{"formula": "LaCu3In2", "sg": "Cmmm", "xc": "ML-r²SCAN", "wavelength of the dip in reflectivity [nm]": 502}
{"formula": "Ta4Al3V18Ni3Ru2", "sg": "Pm-3", "xc": "ML-r²SCAN", "wavelength of the dip in reflectivity [nm]": 435}
{"formula": "orthorhombic Y4Ni3Au", "sg": "Pmm2, orthorhombic", "xc": "ML-r²SCAN", "wavelength of the dip in reflectivity [nm]": 514}
{"formula": "Ru2BiAl", "sg": "P4/mmm", "xc": "ML-r²SCAN", "wavelength of the dip in reflectivity [nm]": 595}
{"formula": "hexagonal Zr4C2BiS", "sg": "P-6m2, hexagonal", "xc": "ML-r²SCAN", "wavelength of the dip in reflectivity [nm]": 416}
{"formula": "rhombohedral Ac5Zr2In3Ge", "sg": "R-3m, rhombohedral", "xc": "ML-r²SCAN", "wavelength of the dip in reflectivity [nm]": 555}
{"formula": "tetragonal La2PdAgN4", "sg": "P-4m2, tetragonal", "xc": "ML-r²SCAN+rVV10", "wavelength of the dip in reflectivity [nm]": 553}
{"formula": "Ir2BiF8", "sg": "P-1", "xc": "ML-r²SCAN+rVV10", "wavelength of the dip in reflectivity [nm]": 577}
{"formula": "rhombohedral Mg4PdPt3", "sg": "R-3m, rhombohedral", "xc": "ML-r²SCAN", "wavelength of the dip in reflectivity [nm]": 523}
{"formula": "orthorhombic ScZn", "sg": "Pmma, orthorhombic", "xc": "ML-r²SCAN", "wavelength of the dip in reflectivity [nm]": 451}
{"formula": "tetragonal Ca2Ni2SnSi", "sg": "P4mm, tetragonal", "xc": "ML-r²SCAN", "wavelength of the dip in reflectivity [nm]": 506}
{"formula": "orthorhombic Y3Co4", "sg": "Immm, orthorhombic", "xc": "ML-r²SCAN", "wavelength of the dip in reflectivity [nm]": 546}
{"formula": "orthorhombic ordered Ta0.5Nb0.5Mo2", "sg": "Cmmm, orthorhombic", "xc": "ML-r²SCAN", "wavelength of the dip in reflectivity [nm]": 447}
{"formula": "tetragonal In3Ag2Zn", "sg": "P4/mmm, tetragonal", "xc": "ML-r²SCAN", "wavelength of the dip in reflectivity [nm]": 556}
{"formula": "Os3Rh", "sg": "P4/mmm", "xc": "ML-r²SCAN", "wavelength of the dip in reflectivity [nm]": 557}
{"formula": "monoclinic Sc33Ta2B2PRu17", "sg": "Pm, monoclinic", "xc": "ML-r²SCAN", "wavelength of the dip in reflectivity [nm]": 495}
{"formula": "tetragonal Ac2Pd4Sn3Bi", "sg": "P-4m2, tetragonal", "xc": "ML-r²SCAN", "wavelength of the dip in reflectivity [nm]": 439}
{"formula": "monoclinic Sc6Co5B3Os2Ru", "sg": "Cm, monoclinic", "xc": "ML-r²SCAN", "wavelength of the dip in reflectivity [nm]": 511}
{"formula": "tetragonal MgNiZn2", "sg": "I4/mmm, tetragonal", "xc": "ML-r²SCAN", "wavelength of the dip in reflectivity [nm]": 625}
{"formula": "orthorhombic HfNbSn2", "sg": "Amm2, orthorhombic", "xc": "ML-r²SCAN", "wavelength of the dip in reflectivity [nm]": 461}
{"formula": "Hf3ZnCuRu", "sg": "P4mm", "xc": "ML-r²SCAN", "wavelength of the dip in reflectivity [nm]": 449}
{"formula": "Hf4CN", "sg": "P2/m", "xc": "ML-r²SCAN", "wavelength of the dip in reflectivity [nm]": 460}
{"formula": "Ba2Zn2SnSi", "sg": "P-6m2", "xc": "ML-r²SCAN", "wavelength of the dip in reflectivity [nm]": 536}
{"formula": "tetragonal Ir2HfSn", "sg": "P4/mmm, tetragonal", "xc": "ML-r²SCAN", "wavelength of the dip in reflectivity [nm]": 557}